Surrogate-model predictions

A V_O vacancy next to a Na atom at an interstitial site in monoclinic HfO2 (space group P21/c) was studied in surrogate HSE06, where its binding energy (positive if they attract) (v_O(0) + Na_i(+1) → v_O–Na_i(+1)) equals 0.64 eV. Within surrogate HSE06, one Cd atom in place of a host Al atom directly beside substitutional I on the O site in θ-Al2O3 is found to have a reaction energy gain for Cd_Al(-1) + I_O(+1) → Cd_Al–I_O(0) of 0.97 eV. Within ML-HSE06, the nearest-neighbour configuration of the Ba-on-Zr substitution and Ga on the O sublattice in monoclinic ZrO2 is found to have a binding energy associated with Ba_Zr(-2) + Ga_O(+1) → Ba_Zr–Ga_O(-1) of 1.55 eV. The Sc_C substitutional defect directly beside an interstitial Cu atom in 4H-SiC was studied in estimated HSE06, where its equilibrium binding energy at mid-gap equals 1.23 eV. The Ag_Si-As_Si complex in diamond cubic Si was studied in surrogate HSE06, where its binding energy of the -1 complex equals 1.35 eV.